Approximate values from a learned model for real and hypothetical materials

[ML-HSE06] zirconium disulphide in No. 136, niobium on the zirconium site (remark: further charges may be stable): transition level ε(+/0) measured from the VBM = 1.01 eV
[ML-r2SCAN] calcium difluoride(111) surface in No. 205, from the bulk band edges: VBM depth below vacuum = 8.86 eV
[ML-PBEsol] LaScO3 in Pnma (remark: without LO-TO splitting): highest phonon wavenumber at q = 0 (without LO–TO splitting) = 664 cm^-1
[ML-r2SCAN+U] BaLa2NiO5 in Immm, (001) surface: surface formation energy = 0.98 J m⁻²